Estimates for ideal, clean interfaces

compound	method	remark	work of separation [J/m²]
TaTe4(100) deposited on MnF2(110)	ML-r2SCAN+rVV10	this method failed a lab check: work of separation	0.37
BaNbO3(111) deposited on YZn(100)	ML-r2SCAN+rVV10	-	2
Yb(111) deposited on W5Si3(110)	ML-r2SCAN+rVV10	-	2.68
I41/amd Mg2NF(101) on Fm-3m Li2O(111)	ML-r2SCAN+rVV10	-	1.04
Ta-terminated tungsten carbide-type TaN(10−12) covered by Pb(111)	ML-r2SCAN+rVV10	this method has passed no lab check, and failed one on pairs that react	2.49
Fm-3m HfB12(100) on P21 HfZrO4(001) [ferroelectric hafnia (100)]	ML-r2SCAN+rVV10	this method failed a lab check: work of separation	2.5
Bi(01-12) deposited on ZnSiO3(110)	ML-r2SCAN+rVV10	this method failed a lab check: work of separation	0.44
Hf5Te4(110) deposited on Os(0001)	ML-r2SCAN+rVV10	-	2.56